* CsNpBS4(130) slab [P21/m], from the bulk band edges: ML-r2SCAN+rVV10 E_vac − E_VBM 4.95 eV
* amorphous Y57Zr43 oxynitride with 28% N: ML-r2SCAN with HSE06's shift (remark: a learned potential made the glass; this method failed a lab check) predicted optical gap E_opt from Tauc extrapolation 3.49 eV
* monolayer PtSe2/NiTe2: ML-r2SCAN+rVV10 unrelaxed work of separation W_sep 0.32 J m⁻²
* Ca4Ag2In [I-43m]: ML-r2SCAN meta-GGA ωp 2.62 eV
* GeS [Pnma], neutral vacant S site (VS), S-rich: ML-r2SCAN+rVV10 formation energy E_f 2.50 eV
* Hf9Nb4As [P63/mmc], (21-30) surface: ML-r2SCAN meta-GGA WF 3.51 eV
* SrYCo2 [Amm2]: ML-r2SCAN meta-GGA shear modulus of elasticity 22.0 GPa
* KLiU2V2O12 [P21/c]: ML-r2SCANh formation enthalpy -2.93 eV atom⁻¹
* Ba8BiSb3I4 [R-3m]: ML-r2SCAN+rVV10 predicted electronic band gap 1.09 eV
* VO(AsO4) [Cc], at a temperature of 300 K: ML-r2SCAN meta-GGA isotopically pure lattice thermal conductivity 5.3 W m-1 K-1
* Ca3Pt/SiO2 interface: ML-r2SCAN meta-GGA (remark: a learned potential made the glass; this method failed a lab check) eWF 2.96 eV
* Cs2MgSnTe4 [I-42m]: ML-r2SCAN+rVV10 r2SCAN-BTE orientationally averaged lattice thermal conductivity at 300 K in the isotopically pure limit 1.09 W m-1 K-1
* non-crystalline Si20.7B12.8Al4.1O53.7N8.7: ML-r2SCAN with HSE06's shift (remark: a learned potential made the glass; this method failed a lab check) predicted optical gap E_opt from Tauc extrapolation 6.12 eV
* ZnCo2TeO6 [P1]: ML-r2SCAN+U effective mass of holes 6.0 m0
* crystalline Ir3MoN4/HfO2 interface: ML-r2SCAN meta-GGA (remark: a learned potential made the glass) unrelaxed work of separation 2.03 J m⁻²
* amorphous Zn45Si27Sn19W9 oxide: ML-r2SCAN with HSE06's shift (remark: a learned potential made the glass; this method failed a lab check) predicted optical gap E_opt from Tauc extrapolation 3.75 eV
* Al3SiBC4 [R3m]: ML-r2SCAN, quasi-harmonic to first order αV/3 at 300 K (r2SCAN) 3.2 ppm/K
* Sc2BiSe [P-6m2]: ML-r2SCAN+rVV10 predicted electronic band gap 0.00 eV
* BaPd5Ag7(100) slab [Imm2]: ML-r2SCAN meta-GGA surface energy 1.07 J m⁻²
* Bi2GeO5(310) slab [Cmc21]: ML-RPBE E_ads(O) from RPBE 2.54 eV
* β-Al1.25In0.5Ga0.25O3–β-AlxIn1−xGaO3 (x = 0.75) heterointerface, strained to β-Al1.25In0.5Ga0.25O3 (010): an ML model of a dielectric-dependent hybrid with spin–orbit coupling (remark: this method failed a lab check) Ec(second layer) - Ec(first layer) 0.12 eV
* amorphous Ta62Te21Hf12Al5 oxide: ML-r2SCAN meta-GGA (remark: a learned potential made the glass) static dielectric constant ε0 17.8
* SrInP [P4/nmm]: ML-HSE06 hybrid DFT predicted electronic band gap 0.00 eV
* ZrSnSe2 [P-6m2]: ML-HSE06 hybrid DFT predicted electronic band gap 0.00 eV